ML-r2SCAN gives LaMg8Nb3Pd12 [Pm] an intraband plasma frequency of 3.0 eV.
ML-r2SCAN gives Al₂ScY₂ [P4/mbm, no. 127] an intraband plasma frequency of 2.5 eV.
ML-r2SCAN gives Zr2MgRuC [P4/mmm] an intraband plasma frequency of 4.6 eV.
ML-r2SCAN gives BSeTi₃ [Pm3̄m, no. 221] an intraband plasma frequency of 3.1 eV.
ML-r2SCAN gives Dy3RuPd2Sn3 [P-62m] an intraband plasma frequency of 3.0 eV.
ML-r2SCAN predicts that V2MnFeIr2Zn2 [P-4m2] has an intraband plasma frequency of 2.7 eV.
ML-r2SCAN predicts that Al₁₄GaMn [I4/mmm, no. 139] has an intraband plasma frequency of 6.2 eV.
ML-r²SCAN+rVV10 predicts that O₃RuSb [Pnma, no. 62] has an intraband plasma frequency of 2.0 eV.
ML-r2SCAN predicts that Ba₄CuPt₃ [Pmm2, no. 25] has an intraband plasma frequency of 2.9 eV.
ML-r2SCAN predicts that Ag₃Au₅ [P6₃/mcm, no. 193] has an intraband plasma frequency of 7.4 eV.
ML-r2SCAN gives Ag₂₄La₃Mg₂OY₆ [Immm, no. 71] an intraband plasma frequency of 3.1 eV.
ML-r²SCAN+rVV10 predicts that Sb3TeSe3 [P21/m] has an intraband plasma frequency of 4.0 eV.
ML-r2SCAN predicts that Ga₃La₂Pt₄Rh [P4̄m2, no. 115] has a r2SCAN plasma frequency of 3.2 eV.
ML-r2SCAN predicts that TiMoSi2 [P4/mmm] has an intraband plasma frequency of 5.5 eV.
ML-r2SCAN predicts that Ge₁₂Ir₁₅Mg₅Sn₈Zr₁₀ [P4̄m2, no. 115] has an intraband plasma frequency of 2.4 eV.
ML-r²SCAN+rVV10 gives AsFeGeSe [P4/nmm, no. 129] an intraband plasma frequency of 3.1 eV.
ML-r2SCAN predicts that FeNSnTi [Cmcm, no. 63] has an intraband plasma frequency of 2.7 eV.
ML-r²SCAN+rVV10, from the Fermi surface predicts that Ca₄In₄Li₄Ni₂Sn [I4/mmm, no. 139] has an average plasma frequency of 3.8 eV.
ML-r2SCAN gives InPd₂Y₈ [C2/m, no. 12] an intraband plasma frequency of 1.8 eV.
ML-r2SCAN gives AgNiPd₄Si₄V [Pm, no. 6] an intraband plasma frequency of 3.1 eV.
ML-r2SCAN gives Co₈Ga₄Gd₅La₁₅ [I4/mcm, no. 140] an intraband plasma frequency of 1.6 eV.
ML-r2SCAN predicts that Al18Zn3Ag10Au5 [Pmmn] has an intraband plasma frequency of 5.1 eV.
ML-r2SCAN gives Pd₄Pt₅Rh [P4/mmm, no. 123] an intraband plasma frequency of 6.4 eV.
ML-r2SCAN gives CuGaIn₆ [P3, no. 143] an intraband plasma frequency of 7.1 eV.
ML-r2SCAN predicts that Al₂Au₃Mg [P4/mmm, no. 123] has an intraband plasma frequency of 7.8 eV.
ML-r2SCAN predicts that GePt₃ [Fmm2, no. 42] has an intraband plasma frequency of 2.3 eV.
ML-r2SCAN predicts that Nb₂PdTi₃ [P4/mmm, no. 123] has an intraband plasma frequency of 4.3 eV.
ML-r2SCAN predicts that Ca3La2Y4In10Rh4 [Cmcm] has an intraband plasma frequency of 2.4 eV.
ML-r²SCAN+U predicts that Cu3NiO6 [Cmmm] has an intraband plasma frequency of 1.6 eV.
ML-r2SCAN gives MgPd₆W [P4/mmm, no. 123] an intraband plasma frequency of 2.5 eV.
ML-r2SCAN gives BaIn₄Rh [Cmcm, no. 63] an intraband plasma frequency of 4.2 eV.
ML-r2SCAN gives Mn3Rh3Te8 [R-3m] an intraband plasma frequency of 1.8 eV.